These calculated values have been blurred a little, so none is exact

Formula & Space group & System & Theory & Remark & Result \\
\hline
wurtzite GaN & - & Ca on Ga's site next to In on Ga's site & approximate HSE06 & - & binding energy for Ca_Ga(+1) + In_Ga(0) → Ca_Ga–In_Ga(+1) 0.24 eV \\
wurtzite BeO & P63mc & F on O's site & approximate HSE06 & some electrons of F_O(-3) may be the host's own & depth of the -1/-3 level below the CBM 0.61 eV \\